Estimated by a model fitted to DFT

{"formula": "Cr2AlC(0001)/CoGe(110) junction", "xc": "surrogate r²SCAN+rVV10", "work of separation [J/m²]": 4.43}
{"formula": "Pnma IrGe(101) on Fm-3m GeTe(110)", "xc": "surrogate r²SCAN+rVV10", "remark": "this method failed a lab check: work of separation", "work of separation [J/m²]": 1.66}
{"formula": "Fe(100)/Zr3Te(100) junction", "xc": "surrogate r²SCAN+rVV10", "work of separation [J/m²]": 3.31}
{"formula": "Cs(100)/Al(100) junction", "xc": "surrogate r²SCAN+rVV10", "work of separation [J/m²]": 0.61}
{"formula": "Rh(001) on ReB2(11−20) (rhenium diboride structure)", "xc": "surrogate r²SCAN+rVV10", "remark": "this method has passed no lab check, and failed one on pairs that react", "work of separation [J/m²]": 5.51}
{"formula": "MnPd(110)/SrSn(010) junction", "xc": "surrogate r²SCAN+rVV10", "work of separation [J/m²]": 1.54}
{"formula": "SiGe(110)/KYS2(10-14) junction", "xc": "surrogate r²SCAN+rVV10", "work of separation [J/m²]": 0.66}
{"formula": "RbLaS2(0001)/RbI(110) junction", "xc": "surrogate r²SCAN+rVV10", "work of separation [J/m²]": 0.29}
{"formula": "PtGe(101)/AlF3(01-12) junction", "xc": "surrogate r²SCAN+rVV10", "remark": "this method failed a lab check: work of separation", "work of separation [J/m²]": 0.32}
{"formula": "Pm-3m MgAu(110) on P-4m2 CdZnTe2(001) [zincblende (100)]", "xc": "surrogate r²SCAN+rVV10", "remark": "this method failed a lab check: work of separation", "work of separation [J/m²]": 0.8}
{"formula": "Ac(110)/InSe(0001) [P-6m2] junction", "xc": "surrogate r²SCAN+rVV10", "remark": "this method failed a lab check: work of separation", "work of separation [J/m²]": 1.87}
{"formula": "Mo2N(001) with a Rh(001) overlayer", "xc": "surrogate r²SCAN+rVV10", "remark": "this method has passed no lab check, and failed one on pairs that react", "work of separation [J/m²]": 4.34}
{"formula": "PbF2(111) with a Nb(110) overlayer", "xc": "surrogate r²SCAN+rVV10", "remark": "this method failed a lab check: a work of adhesion's change between two substrates", "work of separation [J/m²]": 1.47}
{"formula": "Mo(110)/Cs2Se3(110) junction", "xc": "surrogate r²SCAN+rVV10", "remark": "this method failed a lab check: work of separation", "work of separation [J/m²]": 1.76}
{"formula": "Ta2C(0001)/RbI(110) junction", "xc": "surrogate r²SCAN+rVV10", "remark": "this method failed a lab check: work of separation", "work of separation [J/m²]": 0.51}
{"formula": "PdTe2(0001)/BaTe(100) junction", "xc": "surrogate r²SCAN+rVV10", "remark": "this method failed a lab check: work of separation", "work of separation [J/m²]": 0.49}
{"formula": "NbIr(101)/Cu2ZnGeSe4(001) junction", "xc": "surrogate r²SCAN+rVV10", "remark": "this method failed a lab check: work of separation", "work of separation [J/m²]": 1.99}
{"formula": "CuTe(001)/ZrNi3(10-10) junction", "xc": "surrogate r²SCAN+rVV10", "work of separation [J/m²]": 1.59}
{"formula": "Pnnm Zr2Se(010) on I4/mmm Pt2Si(112)", "xc": "surrogate r²SCAN+rVV10", "work of separation [J/m²]": 3.13}
{"formula": "ZnGa2Te4(100)/CuFeO2(01-12) junction", "xc": "surrogate r²SCAN+rVV10", "work of separation [J/m²]": 0.45}
{"formula": "Pt2Si(101)/hexagonal NbN(10-10) junction", "xc": "surrogate r²SCAN+rVV10", "work of separation [J/m²]": 1.53}
{"formula": "Ti2N(101) with a Pb(111) overlayer", "xc": "surrogate r²SCAN+rVV10", "remark": "this method has passed no lab check, and failed one on pairs that react", "work of separation [J/m²]": 1.99}
{"formula": "WB(001)/Pt2Ge3(100) junction", "xc": "surrogate r²SCAN+rVV10", "work of separation [J/m²]": 2.92}
{"formula": "V2AlC(0001)/Cu3Au(110) junction", "xc": "surrogate r²SCAN+rVV10", "work of separation [J/m²]": 3.8}
{"formula": "Pnna BiTaO4(110) on C2/m ZnV2O6(001)", "xc": "surrogate r²SCAN+rVV10", "work of separation [J/m²]": 1.32}
{"formula": "Rb2PbCl6(110)/GeS(001) junction", "xc": "surrogate r²SCAN+rVV10", "work of separation [J/m²]": 0.3}
{"formula": "Im-3m Ir3Ge7(100) on P63/mmc AuSn(10-10)", "xc": "surrogate r²SCAN+rVV10", "work of separation [J/m²]": 1.51}
{"formula": "Rb2HgO2(101)/La2O2Te(102) junction", "xc": "surrogate r²SCAN+rVV10", "work of separation [J/m²]": 0.8}
{"formula": "MgI2(0001)/cubic ZrO2(110) junction", "xc": "surrogate r²SCAN+rVV10", "work of separation [J/m²]": 0.42}
{"formula": "HfTe2(0001)/BeTe(111)A junction", "xc": "surrogate r²SCAN+rVV10", "remark": "this method failed a lab check: work of separation", "work of separation [J/m²]": 0.45}
{"formula": "Ca(111)/RbNdSe2(10-14) junction", "xc": "surrogate r²SCAN+rVV10", "remark": "this method failed a lab check: work of separation", "work of separation [J/m²]": 0.76}
{"formula": "Pm-3m Pd3Sn(111) on I-42d CuInS2(103)", "xc": "surrogate r²SCAN+rVV10", "remark": "this method failed a lab check: work of separation", "work of separation [J/m²]": 1.57}